We used a machine-learned model to estimate what the named method would give for every value below; these are not calculations or measurements. Some random noise has been added.

In this work, the binding energy (separated minus paired, all defects neutral) for a single Cd atom replacing Be immediately neighbouring one Se atom in place of a host O atom in wurtzite BeO at the estimated HSE06 level is 0.6 eV.
Method: estimated HSE06; property: neutral binding energy (referenced to the two isolated neutral defects, positive if pairing is favoured); structure: silicon containing substitutional Re and substitutional F as nearest neighbours; value: 2.5 eV.
In estimated HSE06, the binding energy associated with P at a site normally held by Ga adjacent to the Sr-on-In substitution in InGaAs2 (P-4m2) (remark: all defects neutral) is 1.2 eV.
Estimated dopant segregation energy (positive if the dopant prefers the semiconductor interior to every interface site) for As on the Si sublattice at the junction of BaGe and Si(111) (remark: an idealized interface) (estimated r2SCAN): about -1.35 eV.
Note that the estimated r2SCAN segregation energy per atom (most stable interface position minus a position inside the semiconductor) for an interstitial Ru atom at the RhSi/Si(001) interface (remark: an idealized interface) is -3.2 eV.
Turning to the first-neighbour pair formed by Sb occupying one Si site and Sb on the Ge sublattice in SiGe (remark: all defects neutral), the estimated HSE06 pairwise binding energy amounts to 0.3 eV.
In estimated HSE06, the binding energy associated with an extra F atom between lattice sites paired with a single Ba atom replacing Sr at nearest-neighbour distance in tetragonal SrTiO3 (remark: all defects neutral) is about 0.47 eV.
The relaxed separation work (lower of the values for leaving the impurity on the film or on the substrate) obtained with estimated r2SCAN+rVV10 for Ir(001) deposited over Al at 11.7 atoms per nm² on NaF(001) (rock salt structure) (remark: this method failed a lab check: a work of adhesion's change between two substrates) is 0.5 J/m².
Going by estimated r2SCAN, the interface segregation energy (referenced to the dopant inside the semiconductor, negative if the best interface site attracts it) for vanadium at an interstitial site placed at the Os (hcp)-on-Ge(110) interface (remark: an idealized interface) should be -3.2 eV.
With the estimated r2SCAN+rVV10 functional, the relaxed work of separation (impurity left on the energetically preferred surface) for Pb(111) on CrB-type NbB(010) with F impurities at 7.2e14 cm⁻² where the two meet (remark: this method has passed no lab check, and failed one on pairs that react) works out to about 0.79 J/m².
The estimated r2SCAN prediction for the dopant segregation energy (best interface site relative to the semiconductor interior, negative if the interface is preferred) of CaGe2 (CaSi2 type) on Si(111) with one F atom in an interstitial position at the interface (remark: an idealized interface) is -2.4 eV.
